Crystal  Symmetry  Functional  Mean electron effective mass [m_e]
Be₄Mg₃Te₇  C2, monoclinic  ML-DFT (r2SCAN)  0.44
RbNa2PSe4  P-421c  ML-r2SCAN+rVV10  0.59
Ho4O4(BO3)Cl  P21/c  ML-DFT (r2SCAN)  2.51
ordered Cs₀.₇₅K₀.₂₅CoRhSe₃  P1̄, triclinic  ML-r2SCAN+rVV10  3.5
Al₂KCs₃Sb₅  P3̄1c, trigonal  ML-r2SCAN+rVV10  0.84
PbPtZr  F4̄3m, cubic  ML-DFT (r2SCAN)  0.75
Rb5AgAs2  R-3m  ML-r2SCAN+rVV10  0.238
Zr₃ZnRb₂S₈  R3m, rhombohedral  ML-r2SCAN+rVV10  0.72
Fr2Sc4O7  C2/m  ML-r2SCAN+rVV10  0.98
MnSiO₃ garnet  -  ML-r2SCAN+U  0.47
RbI₆Cl  P1, triclinic  ML-r2SCAN+rVV10  1.03
MnSrRbH₅  C2/c, monoclinic  ML-r2SCAN+U+rVV10  1.23
IrZnY₆I₂Cl₁₀  P1̄, triclinic  ML-r2SCAN+rVV10  6.8
TlGa9(OH)10F20  P-1  ML-DFT (r2SCAN)  0.56
RbCsFr₃Cl₅  P2₁, monoclinic  ML-r2SCAN+rVV10  0.41
SrCuCO₃F₂  P6₃/m, hexagonal  ML-DFT (r2SCAN)  15.1
Mg2NiO4  P4122  ML-DFT (r2SCAN)  3.4
IrBeSbS₂  P1, triclinic  ML-r2SCAN+rVV10  0.85
TiMg₃CaN₄  P6₃/mmc, hexagonal  ML-DFT (r2SCAN)  0.87
MnCa₂O₃  C2/c, monoclinic  ML-r2SCAN+U  0.52
Al₂₁P₅N₁₀O₉  P2₁/c, monoclinic  ML-DFT (r2SCAN)  0.53
NpMnBa₃S₆  R3̄c, rhombohedral  ML-DFT (r2SCAN)  10.5
Sc2Hf3O9  Pnma  ML-DFT (r2SCAN)  1.48
V₅Li₄O₁₀  P1̄, triclinic  ML-r2SCAN+U  7.3